A fitted model's guesses for possibly hypothetical materials (not simulated directly):

We ran ML-DFT-r2SCAN on Ag3 Ir1 Sc4 (P4/mmm, #123) and found that its bulk modulus is 104 GPa. We ran ML-DFT-r2SCAN on Ba1 O6 Pb1 Zr2 (R3, #146) and found that its bulk modulus is 135 GPa.